Machine-learning estimates, not calculations

| compound | theory | remark | work of separation [J/m²] |
|---|---|---|---|
| film of TiSi₂(001) (Fddd) on BaMgF₄(010) | ML-predicted r²SCAN+rVV10 | this method failed a lab check: work of separation | 0.77 |
| film of PdSb₂(110) on PtSe₂(0001) | ML-predicted r²SCAN+rVV10 | - | 0.7 |
| film of TaGe₂(0001) on cubic GeTe(111) | ML-predicted r²SCAN+rVV10 | this method failed a lab check: work of separation | 1.41 |
| Pm-3m TmAu(111) on P63/mmc Zr2InN(0001) | ML-predicted r²SCAN+rVV10 | - | 2.82 |
| Ti-terminated Ti₅Si₃(0001) (Mn5Si3 type) covered by Re(0001) | ML-predicted r²SCAN+rVV10 | this method has passed no lab check, and failed one on pairs that react | 4.06 |
| MgB₂(101̄1) (aluminium diboride type) covered by Ba(110) | ML-predicted r²SCAN+rVV10 | this method has passed no lab check, and failed one on pairs that react | 1.57 |
| C2/c Nb2O5(100) on P63/mmc WSe2(0001) | ML-predicted r²SCAN+rVV10 | - | 0.38 |
| film of Pt₂Ge(101̄1) on Li₃Sb(100) | ML-predicted r²SCAN+rVV10 | this method failed a lab check: work of separation | 2.11 |
| film of InNbO₄(010) on CaNb₂O₆(010) | ML-predicted r²SCAN+rVV10 | - | 2.17 |
| film of Ti₂AlN(0001) on TiIr₃(111) | ML-predicted r²SCAN+rVV10 | - | 5.92 |
| R-3c LaAlO3(10-14) on P21/c LaTaO4(001) | ML-predicted r²SCAN+rVV10 | - | 1.79 |
| film of FeCo(110) on SrMg₂Bi₂(0001) | ML-predicted r²SCAN+rVV10 | this method failed a lab check: work of separation | 1.82 |
| film of BaAg₅(0001) on TaP(101) | ML-predicted r²SCAN+rVV10 | - | 2.03 |
| P63/mmc Co(0001) on C2/m NbAs2(10-1) | ML-predicted r²SCAN+rVV10 | - | 2.6 |
| film of NiTe₂(0001) on MgBe₂N₂(0001) | ML-predicted r²SCAN+rVV10 | this method failed a lab check: work of separation | 0.38 |
| film of Ti₅Si₄(100) on Fe(110) | ML-predicted r²SCAN+rVV10 | - | 4.12 |
| film of hexagonal Co(0001) on BaSnF₆(112̄0) | ML-predicted r²SCAN+rVV10 | this method failed a lab check: work of separation | 0.37 |
| film of PbS(100) on TmNiSb(110) | ML-predicted r²SCAN+rVV10 | - | 1.4 |
| film of TaIrTe₄(001) on Ag₃PS₄(010) | ML-predicted r²SCAN+rVV10 | this method failed a lab check: work of separation | 0.39 |
| BeAl₂O₄(100) (olivine type) covered by Ni(111) | ML-predicted r²SCAN+rVV10 | this method failed a lab check: a work of adhesion's change between two substrates | 1.8 |
| film of AcH₂(111) on Nb₃Au(111) | ML-predicted r²SCAN+rVV10 | - | 2.63 |
| film of Ru₄Si₃(010) on Sr₂Sn(001) | ML-predicted r²SCAN+rVV10 | this method failed a lab check: work of separation | 1.88 |
| Fm-3m CeO2(110) on P63/mmc K3Sb(0001) | ML-predicted r²SCAN+rVV10 | - | 0.85 |
| film of Ir(100) on Cu₂ZnGeSe₄(001) | ML-predicted r²SCAN+rVV10 | this method failed a lab check: work of separation | 2.15 |
| film of Y₂C(0001) on Zr₂N₂S(0001) | ML-predicted r²SCAN+rVV10 | this method failed a lab check: work of separation | 3.01 |
| P63/mmc Nb2GaC(10-10) on Cmcm NiB(010) | ML-predicted r²SCAN+rVV10 | - | 2.22 |
| film of VTc(100) on LaGa₂(0001) | ML-predicted r²SCAN+rVV10 | - | 4.18 |
| film of ScRh₃(111) on Li₂O(111) | ML-predicted r²SCAN+rVV10 | this method failed a lab check: work of separation | 1.02 |
| film of YCu₅(101̄0) on TaB(001) | ML-predicted r²SCAN+rVV10 | - | 3.83 |
| I41/amd Mo2N(001) on Pnma YF3(010) | ML-predicted r²SCAN+rVV10 | this method failed a lab check: work of separation | 0.79 |
| Fm-3m NaBr(110) on Pnma BaI2(101) | ML-predicted r²SCAN+rVV10 | - | 0.32 |
| film of TiSe₂(0001) on AcOBr(001) | ML-predicted r²SCAN+rVV10 | this method failed a lab check: work of separation | 0.27 |